A fitted model's guesses for possibly hypothetical materials (not first-principles results):

Calculations on Ho on AlN(10-10) with ML-r2SCAN yield an interface energy of 0.36 J m⁻².
Calculations on ScAs on AlGaSb2(110) with ML-r2SCAN yield an interface energy of 0.85 J m⁻².
With ML-r2SCAN, we obtain for RuGa on a ZnTe(110) substrate an interface energy of 0.90 J m⁻².
With ML-r2SCAN, we obtain for IrO₂ on a Si(001) substrate, with Te segregation an interface energy of -3.90 J m⁻².
With ML-r2SCAN, we obtain for Y₅Ge₃ on an AlSb(110) substrate an interface energy of -0.11 J m⁻².
Calculations on Ti₂Cu₃ on a 4H-SiC(0001) substrate with ML-r2SCAN yield an interface energy of 1.15 J m⁻².
Calculations on ScB₂ on a Ge(001) substrate with ML-r2SCAN yield an interface energy of 1.23 J m⁻².
Calculations on Au₂Bi on an AlGaAs₂(110) substrate with ML-r2SCAN yield an interface energy of 0.55 J m⁻².
With ML-r2SCAN, we obtain for CaAg on Si(001), with segregated La an interface energy of -0.22 J m⁻².
With ML-r2SCAN, we obtain for C₄₉-TiSi₂ on an O-terminated diamond(110) substrate an interface energy of -3.35 J m⁻².
With ML-r2SCAN, we obtain for VIr₃ on a ZnS(001) substrate an interface energy of 1.71 J m⁻².
Calculations on Ta2AlC on AlSb(001) with ML-r2SCAN yield an interface energy of 1.28 J m⁻².